ML estimates for possibly hypothetical materials (not simulated directly):

[ML-r²SCAN shifted to the HSE06 gap] RaCa3O4 [Pm-3m]: photovoltaic efficiency limit of a 0.5 μm film from direct optical transitions = 0.2 %
[ML-r²SCAN shifted to the HSE06 gap + SOC] Ba2TeO [P4/nmm]: photovoltaic efficiency limit of a 0.5 μm film from direct optical transitions = 10.1 %
[ML-r²SCAN+rVV10 shifted to the HSE06 gap] Si9H9ClCuN5 [P-1]: photovoltaic efficiency limit of a 0.5 μm film from direct optical transitions = 1.2 %
[ML-r²SCAN shifted to the HSE06 gap] KVTe3 [P212121]: photovoltaic efficiency limit of a 0.5 μm film from direct optical transitions = 22.0 %